# A fitted model's guesses for known or invented materials

1. non-crystalline Si–Lu–O (22.7 at.% Si, 12.8 at.% Lu and 64.5 at.% O): ML-r2SCAN with HSE06's shift (remark: a learned potential made the glass; this method failed a lab check) predicted optical band gap (Tauc) 6.29 eV
2. non-crystalline Si–Zr–O–N (29.5 at.% Si, 6.5 at.% Zr, 48 at.% O and 16 at.% N): ML-r2SCAN with HSE06's shift (remark: a learned potential made the glass; this method failed a lab check) predicted optical band gap (Tauc) 4.29 eV
3. non-crystalline ZrS (atomic ratio Zr:S = 22:78): ML-r2SCAN with HSE06's shift (remark: a learned potential made the glass; this method failed a lab check) predicted optical band gap (Tauc) 2.19 eV
4. amorphous Ta83Zr17 oxide: ML-r2SCAN with HSE06's shift (remark: a learned potential made the glass; this method failed a lab check) predicted optical band gap (Tauc) 4.69 eV
5. non-crystalline Zr–Y–Si–O–N (25.3 at.% Zr, 7.7 at.% Y, 5.4 at.% Si, 39.5 at.% O and 22.2 at.% N): ML-r2SCAN with HSE06's shift (remark: a learned potential made the glass; this method failed a lab check) predicted optical band gap (Tauc) 3.47 eV
6. non-crystalline GeAsSbTe (atomic ratio Ge:As:Sb:Te = 41:5:25:29): ML-r2SCAN with HSE06's shift (remark: a learned potential made the glass; this method failed a lab check) predicted optical band gap (Tauc) 0.28 eV
7. non-crystalline InGeSiSe (atomic ratio In:Ge:Si:Se = 15:22:8:55): ML-r2SCAN with HSE06's shift (remark: a learned potential made the glass; this method failed a lab check) predicted optical band gap (Tauc) 1.11 eV
8. non-crystalline Y–Hf–O–N (33.6 at.% Y, 11.8 at.% Hf, 15.8 at.% O and 38.8 at.% N): ML-r2SCAN with HSE06's shift (remark: a learned potential made the glass; this method failed a lab check) predicted optical band gap (Tauc) 2.86 eV
9. amorphous Ta76P11Mg9Hf4 oxide: ML-r2SCAN with HSE06's shift (remark: a learned potential made the glass; this method failed a lab check) predicted optical band gap (Tauc) 4.75 eV
10. non-crystalline La–Mg–Lu–O (24.6 at.% La, 11.9 at.% Mg, 5.9 at.% Lu and 57.6 at.% O): ML-r2SCAN with HSE06's shift (remark: a learned potential made the glass; this method failed a lab check) predicted optical band gap (Tauc) 4.94 eV
11. non-crystalline Zr–La–Al–O (27 at.% Zr, 4.5 at.% La, 3.1 at.% Al and 65.4 at.% O): ML-r2SCAN with HSE06's shift (remark: a learned potential made the glass; this method failed a lab check) predicted optical band gap (Tauc) 5.19 eV
12. non-crystalline Pb–Ge–Mg–O (35 at.% Pb, 7.8 at.% Ge, 3.2 at.% Mg and 53.9 at.% O): ML-r2SCAN with HSE06's shift (remark: a learned potential made the glass; this method failed a lab check) predicted optical band gap (Tauc) 2.90 eV
13. non-crystalline Si–La–B–O (24.6 at.% Si, 6 at.% La, 4.6 at.% B and 64.9 at.% O): ML-r2SCAN with HSE06's shift (remark: a learned potential made the glass; this method failed a lab check) predicted optical band gap (Tauc) 6.62 eV
14. non-crystalline SeS (atomic ratio Se:S = 14:86): ML-r2SCAN with HSE06's shift (remark: a learned potential made the glass; this method failed a lab check) predicted optical band gap (Tauc) 2.33 eV
15. amorphous Sr32Hf32Ta21Nb15 oxide: ML-r2SCAN with HSE06's shift (remark: a learned potential made the glass; this method failed a lab check) predicted optical band gap (Tauc) 4.76 eV
16. non-crystalline Hf–Al–Ta–O (15.4 at.% Hf, 12.3 at.% Al, 6.5 at.% Ta and 65.7 at.% O): ML-r2SCAN with HSE06's shift (remark: a learned potential made the glass; this method failed a lab check) predicted optical band gap (Tauc) 5.05 eV